Estimates, from a fitted model

# ML-estimated band gap [eV]; ML-estimated Debye temperature [K]; ML-estimated static permittivity
HgBa$_2$O$_5$ [Pnma, #62], 2.59 229 13
NaGaS0.6Se1.4, 2.88 215 10
Cd$_{13}$Tb$_2$Te$_7$Se$_9$, 1.49 166 12
Li$_2$Cu$_{0.06}$Ag$_{0.94}$Sb, 0.88 266 21
SrSe$_{0.1}$S$_{0.9}$, 4.08 316 10
Co$_{0.52}$Ga$_{2.48}$I$_4$, 2.03 130 8
AgZrRbTe$_3$, 0.54 145 32
Cs$_4$CoSb$_2$H$_{0.05}$Br$_{11.95}$, 1.98 128 9
HgAg$_2$GeTe$_4$, 0.39 151 16
RbNiI3, 1.48 121 7.3
Nd$_{0.3}$Dy$_{0.7}$VO$_4$ [I4$_1$/amd, #141], 3.57 404 11
IrYO$_3$, 1.85 395 13
C$_{0.8}$N$_{0.2}$ [P6$_3$/mmc, #194], 3.37 536 4.1
Rb₀.₉Cs₀.₁BZn₂Br₂O₃, 5.93 203 4.9
Ga0.73Ge0.27V4S8, 0.27 396 14
SiBi, 0.74 169 16